Crystal; Symmetry; System; Theory; Result
Au3Pt9Pd4Ga6La2; I-4m2; -; ML-r²SCAN; Im ε_inter at ħω = 1.5 eV 28.5
W2TaB; Cmcm; -; ML-r²SCAN; abs. cross section per particle volume (small sphere in water, 700–1350 nm) 4.00 μm²/μm³
W2U11Li8Ag2O44; P-1; -; ML-r2SCAN shifted to the HSE06 gap + SOC; predicted onset–gap separation (E_onset − E_gap) 0.084 eV
Hf5S; C2/m; -; ML-r²SCAN; Im ε_inter at ħω = 3 eV 14.9
CrHf11O24; P1; -; ML-r2SCAN+U and HSE06; maximum longitudinal piezoelectric modulus e 1.02 C/m²
AlCu5Zn2; Pbam; -; ML-r²SCAN; Im ε_inter at ħω = 1.25 eV 2.86
junction between Ge and Al0.375In0.625P, (001) orientation, at the in-plane lattice constant of Ge; -; -; ML-HSE06 + SOC; predicted band gap of In0.625Al0.375P 2.15 eV
Be2Rh5CrMg2; P4/mbm; V(Be)⁰, Be-rich; ML-r²SCAN; unrelaxed defect formation energy 2.46 eV